# ML estimates for possibly hypothetical materials (not first-principles results)

ML-r2SCAN+rVV10 with HSE06 band edges predicts that Li on Cd's site in CdAlSbSe in R3m (remark: further charges may be stable) has a (0/1-) charge transition level above the VBM of 0.12 eV.
ML-hybrid DFT (HSE06) gives Pd on Sn's site in MgSn(BO3)2 in R-3 (remark: further charges may be stable) a (0/1-) charge transition level above the VBM of 3.05 eV.
ML-r2SCAN with HSE06 band edges predicts that a N-on-O substitution (N_{O}) in K3(CO3)F in R-3c, #167 (remark: further charges may be stable) has a (0/1-) charge transition level above the VBM of 3.49 eV.
ML-r2SCAN+rVV10 with HSE06 band edges predicts that Fe on Zn's site in Zn4TeSe3 in P-43m (remark: further charges may be stable) has a (0/1-) charge transition level above the VBM of 2.11 eV.
ML-hybrid DFT (HSE06) gives a N-on-S substitution (N_{S}) in RuMo2S4 in P-1, #2 (remark: further charges may be stable) a (0/1-) charge transition level above the VBM of 0.35 eV.
ML-hybrid DFT (HSE06) gives Cd vacancy in BaBeCd5O7 in P42212 (remark: further charges may be stable) a (0/1-) charge transition level above the VBM of 0.79 eV.
ML-r2SCAN with HSE06 band edges gives a N-on-O substitution (N_{O}) in Ti3Ge7O20 in Cmmm, #65 (remark: further charges may be stable) a (0/1-) charge transition level above the VBM of 1.73 eV.
ML-r2SCAN+rVV10 with HSE06 band edges gives Nb on Li's site in CsLi2BS3 in Pnma (remark: further charges may be stable) a (0/1-) charge transition level above the VBM of 3.42 eV.
ML-r2SCAN with HSE06 band edges predicts that a Mg-on-Al substitution (Mg_{Al}) in CuZn2AlS4 in I-42m, #121 (remark: further charges may be stable) has a (0/1-) charge transition level above the VBM of 0.43 eV.
ML-DD-RSH-CAM gives a N-on-Te substitution (N_{Te}) in Ge(TeO3)2 in P2_1/c, #14 (remark: further charges may be stable) a (0/1-) charge transition level above the VBM of 3.07 eV.
ML-hybrid DFT (HSE06) gives a missing O atom (v_{O}) in InOF (indium oxyfluoride) in R-3, #148 (remark: further charges may be stable) a (0/1-) charge transition level above the VBM of 3.66 eV.
ML-DD-RSH-CAM gives a Se-on-O substitution (Se_{O}) in Cs2Bi2(SO3)3F2 in Cm, #8 (remark: further charges may be stable) a (0/1-) charge transition level above the VBM of 4.21 eV.
ML-hybrid DFT (HSE06) predicts that a Ge-on-Se substitution (Ge_{Se}) in Cu2BeSnSe4 in I-4, #82 (remark: further charges may be stable) has a (0/1-) charge transition level above the VBM of 0.81 eV.
ML-DD-RSH-CAM gives a Mg-on-Ga substitution (Mg_{Ga}) in GaP (gallium phosphide) in F-43m, #216 (remark: further charges may be stable) a (0/1-) charge transition level above the VBM of 0.05 eV.
ML-r2SCAN+rVV10 with HSE06 band edges gives O on As's site in Sr3ScAs3 in Cmce (remark: further charges may be stable) a (0/1-) charge transition level above the VBM of 1.77 eV.
ML-hybrid DFT (HSE06) predicts that a Nb-on-vanadium substitution (Nb_{V}) in Na3VS4 (sodium tetrathiovanadate) in P-43m, #215 (remark: further charges may be stable) has a (0/1-) charge transition level above the VBM of 3.20 eV.
ML-hybrid DFT (HSE06) gives a N-on-Se substitution (N_{Se}) in Se2S in P2_1/c, #14 (remark: further charges may be stable) a (0/1-) charge transition level above the VBM of 0.88 eV.
ML-hybrid DFT (HSE06) predicts that Zn vacancy in Ag2CdZn3In2S8 in P1 (remark: further charges may be stable) has a (0/1-) charge transition level above the VBM of 0.72 eV.
ML-r2SCAN with HSE06 band edges predicts that Li on Sr's site in SrZn2O3 in Immm (remark: further charges may be stable) has a (0/1-) charge transition level above the VBM of 0.25 eV.
ML-r2SCAN with HSE06 band edges predicts that a Si-on-H substitution (Si_{H}) in C14H13NO2 in P-1, #2 (remark: further charges may be stable) has a (0/1-) charge transition level above the VBM of 2.52 eV.
ML-r2SCAN with HSE06 band edges predicts that a N-on-O substitution (N_{O}) in GdMoO4 in I4_1/a, #88 (remark: further charges may be stable) has a (0/1-) charge transition level above the VBM of 1.09 eV.
ML-hybrid DFT (HSE06) predicts that a Mn-on-Zn substitution (Mn_{Zn}) in Cu2ZnSnSe4 (CZTSe) in I-4, #82 (remark: further charges may be stable) has a (0/1-) charge transition level above the VBM of 1.19 eV.
ML-r2SCAN with HSE06 band edges predicts that a Lu-on-Zn substitution (Lu_{Zn}) in Mg3ZnSb2N6 in P2_1, #4 (remark: further charges may be stable) has a (0/1-) charge transition level above the VBM of 2.70 eV.
ML-r2SCAN with HSE06 band edges gives a missing Nb atom (v_{Nb}) in Ag2NbS2(AsS4) in P-1, #2 (remark: further charges may be stable) a (0/1-) charge transition level above the VBM of 0.80 eV.